CuGaSnS4 (I-4) by ML-HSE06+D3 → predicted energy band gap 2.19 eV